A fitted model's guesses for real and hypothetical materials (not simulated directly):

With ML-r2SCAN, we obtain for an isolated H impurity in face-centered cubic Pd a solution energy relative to the elemental solute of 0.28 eV.

With ML-r2SCAN, we obtain for a pair of Pb_S and S_Pb antisite defects in monoclinic Pb4SeSO8F4 in C2/c (charge: 0) a formation energy of a close antisite pair of 3.74 eV.

With ML-r2SCAN, we obtain for crystalline Hf3NbC4 on an amorphous hafnium oxide substrate, interfacial oxygen 7 nm⁻² (remark: a learned potential made the glass) an unrelaxed W_sep of 2.82 J m⁻².

Calculations on a v_Pd[0] center in orthorhombic Au6PdU2Sc3 in Fmmm (μ_Pd at the Pd-rich limit) with ML-r2SCAN yield a defect formation enthalpy ΔHf of 1.87 eV.

With ML-r2SCAN, we obtain for trigonal GeSb4Se4 in P3m1 a high-frequency dielectric constant ε∞ of 25.1.

Calculations on amorphous germanium-arsenic-selenium (10 at.% Ge, 11 at.% As and 79 at.% Se) with ML-r2SCAN+D3 (remark: a learned potential made the glass) yield a formation energy of -0.03 eV/atom.

With ML-r2SCAN, we obtain for tetragonal Al7Y14Ba3H5S14Cl36 in P-4 a bulk elastic modulus of 35.7 GPa.

With ML-r2SCAN, we obtain for the (110) surface of Zr5Cu4Zn in P4/mmm an E_vac − EF of 3.90 eV.

Calculations on orthorhombic Ga3Y3Ge2 in Cmcm with ML-r2SCAN yield an E_f of -0.75 eV/atom.

Calculations on the interface between scandium trialuminide (111) and MnP-type nickel monosilicide (011) with ML-r2SCAN+rVV10 (remark: this method failed a lab check) yield a work of interfacial separation per unit area of 2.56 J m⁻².

Calculations on the interface between aluminum(111) and orthorhombic perovskite-type calcium zirconate (001) with ML-r2SCAN+rVV10 with HSE06 band edges yield an n-type barrier height of 1.17 eV.

Calculations on an isolated Mo impurity in fcc Co with ML-r2SCAN yield a solution energy relative to the elemental solute of 0.56 eV.

With an ML model of a learned potential, we obtain for amorphous As12Ge26Si17S40Te5 a density ρ of 3.08 g/cm3.

With ML-r2SCAN+U, we obtain for Ir2Al4O9 in P-3c1 (remark: without LO-TO splitting) a highest phonon wavenumber at q = 0 (without LO–TO splitting) of 789 1/cm.

With ML-DD-RSH-CAM with spin-orbit coupling, we obtain for orthorhombic Al2MgSiAs4 in Pmc21 a predicted Eg of 2.07 eV.

With ML-r2SCAN, we obtain for ScPd3 on GaAs(110) an interface energy of 0.43 J m⁻².